Estimated by a model fitted to DFT

estimated HSE06 predicts that Mg substituting for Ti adjacent to interstitial Cl in antiferrodistortive SrTiO3 (remark: shallow levels aren't counted) has a +1/-1 charge-state transition energy above the VBM of 0.82 eV.
surrogate HSE06 gives a Ta_Hf substitution beside B at a Hf site in monoclinic HfO2 (remark: shallow levels aren't counted) a transition level above valence band (+2/+1) of 0.44 eV.
surrogate HSE06 gives a nearest-neighbor pair of a Si atom occupying a B site and C in place of one B atom in c-BN (remark: shallow levels aren't counted) a transition level above valence band (+2/0) of 4.04 eV.
ML-predicted HSE06 gives the La_W-Nb_W pair in 2H-WS2 (P63/mmc) (remark: shallow levels aren't counted) a transition level above valence band (-1/-2) of 0.89 eV.